Task: estimate the ML-r²SCAN+rVV10 result for amorphous silicon oxynitride (SiO1.128N0.581) (remark: a learned potential made the glass).
Answer: mass density 2.56 g/cm³

Task: estimate the ML-r²SCAN+rVV10 result for amorphous zinc indium tin oxide (In/(Zn+In+Sn) = 0.2, Sn/(Zn+In+Sn) = 0.1) (remark: a learned potential made the glass).
Answer: mass density 6.07 g/cm³

Task: estimate the ML-r²SCAN+rVV10 result for a-Mg0.74Ge0.17Se0.09 (remark: a learned potential made the glass).
Answer: mass density 2.55 g/cm³

Task: estimate the ML-r²SCAN+rVV10 result for amorphous Sn70Ge17Si13 oxide (remark: a learned potential made the glass).
Answer: mass density 5.62 g/cm³